Formula; Space group; System; Functional; Remark; Result
Al2CrGeMo4N2; P63/mmc; -; ML-DFT (r2SCAN); -; αV/3 at room temperature 7.9 ppm/K
rutile-structured TiO2(100)–Pt(001) interface; -; -; ML-r2SCAN+rVV10 with HSE06 band edges; -; n-type SBH 0.59 eV
Al-terminated AlB2(0001)–Pb(111) interface; -; -; ML-r2SCAN+rVV10; this method failed a lab check; separation work 1.07 J/m^2
Zr3Cr3CoSi; Ia-3; -; ML-r2SCAN, quasi-harmonic to first order; -; mean linear thermal expansion coefficient at room temperature from r2SCAN 9.8 ppm/K
MgS0.5625Se0.1875Te0.25/In0.75Al0.25As0.8125P0.1875 on AlAs0.625P0.375(110); -; -; ML-HSE06 + spin-orbit coupling; this method failed a lab check; conduction band offset Ec(second layer) − Ec(first layer) -0.49 eV
amorphous aluminum silicon zirconium oxynitride (Al0.44Si0.45Zr0.11O0.712N0.712); -; -; ML-DFT (r2SCAN); a learned potential made the glass; static k value 10.0
MgIr2Ge2; P4/nmm; (100) surface plane; ML-r2SCAN+rVV10; -; work function Φ 4.58 eV
KNpSbO6; Imma; -; ML-DFT (r2SCAN); -; effective mass of electrons 1.48 m_e
ZrSiN2; P4/mmm; (201) surface plane; ML-BEEF-vdW, on RPBE's structures; -; BEEF-vdW oxygen adsorption energy E_ads -1.40 eV
trigonal SrMg2As2(0001) covered by body-centered cubic Nb(110); -; -; ML-r2SCAN+rVV10 with HSE06 band edges; this method failed a lab check; n-type SBH 0.34 eV
KNaTeO3·3H2O; P31c; at 300 K; ML-DFT (r2SCAN); -; isotopically pure lattice thermal conductivity 1.33 W/(m K)
Zn5NiPb3; P63/mcm; -; ML-DFT (r2SCAN); -; ΔHf 0.10 eV/atom
ScZn12 on Si(110); -; -; ML-DFT (r2SCAN); -; interface energy 0.87 J/m^2
amorphous Zn0.44W0.32Ga0.24Ox; -; -; ML-r2SCAN+rVV10; a learned potential made the glass; per-atom formation energy -1.97 eV/atom
NdZnSi; P-6m2; -; ML-r2SCAN, quasi-harmonic to first order; -; mean linear thermal expansion coefficient at room temperature from r2SCAN 11.1 ppm/K
RhZr2; Immm; -; ML-DFT (r2SCAN); -; ħω_p 4.33 eV
Y2Fe3W; R-3m; (01-15) surface plane; ML-DFT (r2SCAN); -; work function Φ 3.37 eV
K3Li4Cr3ClO6; P42/nnm; -; ML-DFT (r2SCAN); -; hole effective mass mp* 12.7 m_e
amorphous Si0.65Ta0.3Sc0.05Ox; -; -; an ML model of a learned potential; -; ρ 3.70 g/cm³
MgThNi2Bi2; I-42d; -; ML-DFT (r2SCAN); without LO-TO splitting; highest Γ-point phonon frequency 208 cm⁻¹
ScSi2; Cmcm; (010) surface; an ML model of the study of adsorption in HSE06 (starting from r2SCAN's structures); -; S adsorption energy (HSE06) -1.83 eV
TaNbSnC; R-3m; -; ML-DFT (r2SCAN); -; shear modulus G 74 GPa
W2Ru3Os3; P-3m1; -; ML-DFT (r2SCAN); -; shear modulus G 208 GPa
PbHfO3/PbHfxTi1−xO3 (x = 0.5) on SrTiO3(001); -; -; an ML model of a dielectric-dependent hybrid + spin-orbit coupling; this method failed a lab check; valence band offset Ev(first layer) − Ev(second layer) -0.06 eV